Predictions of a model fitted to DFT.

[ML-r2SCAN meta-GGA] Sn9Li2Rb3 (space group Immm, #71): bare plasma frequency ω_pl = 3.17 eV
[ML-r2SCAN meta-GGA] RuBaO4 (space group I41/a, #88): hole effective mass m_p* = 11.3 m_e
[ML-r²SCAN+rVV10] amorphous Te71Hf29 oxide (remark: a learned potential made the glass): mass density = 6.26 g/cc
[ML-r²SCAN+rVV10 with HSE06 band edges] WO3(001) [P4/nmm]/CaMg2Sb2(0001) [P-3m1] interface: valence band offset ΔE_v (positive if lower in CaMg2Sb2) = -2.62 eV
[an ML model of a dielectric-dependent hybrid with spin–orbit coupling] NaNbO3/BaHf0.25Ti0.75O3 on CaZr0.5Ti0.5O3(001) (remark: this method failed a lab check): valence band offset ΔE_v (positive if lower in BaHf0.25Ti0.75O3) = -0.06 eV
[an ML model of a learned potential] amorphous Zr18.7Ta12.5O68.8: mass density = 5.77 g/cc
[ML-HSE06 hybrid DFT] CaCN7 (space group P212121, #19): predicted bandgap energy = 4.49 eV
[ML-r2SCAN meta-GGA] YBi2O4F (space group P4/mmm), at 300 K: lattice thermal conductivity κ_pure of isotopically pure material = 6.4 W m⁻¹ K⁻¹
[ML-HSE06 hybrid DFT] PtOF2 (space group P21/c, #14), V_F defect (remark: further charges may be stable): (0/-) defect level above the top of the valence band = 1.90 eV
[ML-r²SCAN+rVV10 with HSE06 band edges] Ti3Al(10-10) [P63/mmc] contact to SrMg2Sb2(0001) [P-3m1] (remark: this method failed a lab check): Schottky barrier to the conduction band = 0.37 eV
[ML-HSE06 hybrid DFT] amorphous Si20.7Sr15.6Al2.7O61 (remark: a learned potential made the glass): predicted band gap (tail states included) = 5.37 eV
[ML-r²SCAN+rVV10] NaBr (space group Fm-3m, #225) (remark: without LO-TO splitting): highest Γ-point phonon frequency = 145 cm^-1
[ML-r2SCAN meta-GGA] NpPaPb2O8 (space group P2/m, #10): hole effective mass m_p* = 1.61 m_e
[ML-HSE06 hybrid DFT] FeGa3O6 (space group R3): predicted bandgap energy = 3.96 eV
[ML-r²SCAN with HSE06 band edges] CuInS2 (space group I-42d), interstitial H, in the growth that favours it most (remark: further charges may be stable): formation energy (E_F = E_g/2) = 1.40 eV
[ML-r2SCAN meta-GGA] PdRhYSr (space group Amm2, #38): compression modulus = 65 GPa
[ML-r2SCAN meta-GGA] Pu3NaCs4O12 (space group Im-3m, #229): hole effective mass m_p* = 4.6 m_e
[ML-HSE06 hybrid DFT] MgBr2·6H2O (space group C2/m): predicted bandgap energy = 5.70 eV
[ML-r²SCAN+rVV10 with HSE06 band edges] YF3(001)/Li(110) interface: Schottky barrier to the conduction band = 2.32 eV
[ML-r²SCAN on a learned potential's paths] FeKO2 (space group I-42d, #122), Fe interstitial migration, ion charge: 1, path: the easiest: migration energy = 1.04 eV
[ML-r²SCAN+rVV10] amorphous Ta18.5Bi9.7Zn2.6Nb1.6O67.5 (remark: a learned potential made the glass): formation energy relative to the pure elements = -2.56 eV atom⁻¹
[ML-DFT (PBEsol)] Ga4Ru5Fe3Ba2K2P4 (space group C2/m, #12): elastic shear modulus = 32.0 GPa
[ML-r²SCAN with HSE06 band edges] ZnC2O4 (space group P21/c), Cl on O's site (remark: further charges may be stable): (0/-) defect level above the top of the valence band = 4.41 eV
[ML-r²SCAN+rVV10] amorphous Ge19Se52S18Te11 (remark: a learned potential made the glass): Young's modulus of elasticity = 13.6 GPa
[ML-r²SCAN+rVV10] amorphous Hf60Ta40 oxide (remark: a learned potential made the glass): formation energy relative to the pure elements = -3.44 eV atom⁻¹
[ML-r²SCAN+rVV10] SnO2(101)/CuZn(110) interface (remark: this method failed a lab check): W_sep = 1.71 J m-2
[ML-r²SCAN+rVV10 with HSE06 band edges] P-3m1 SrMg2As2(0001) on Cmcm AgCuS(001): valence band offset ΔE_v (positive if lower in AgCuS) = -0.07 eV
[ML-r2SCAN meta-GGA] Ag3Ba4 (space group R-3m, #166): compression modulus = 18.1 GPa
[ML-r²SCAN+rVV10] amorphous Sn20.7La8.4Hf4.2Ga1.8O65 (remark: a learned potential made the glass): mass density = 6.75 g/cc
[ML-r2SCAN meta-GGA] ZnNiMg2Ba (space group P4/mmm, #123): compression modulus = 46.3 GPa
[ML-r²SCAN with hybrid band edges] a-Be2Ta2O7/Si interface (remark: a learned potential made the glass; this method failed a lab check): CBO (Be2Ta2O7 minus Si) = 0.92 eV
[ML-r2SCAN meta-GGA] monazite-type YPO4, (011)-oriented surface, from the bulk band edges: ionization potential (IP) = 7.86 eV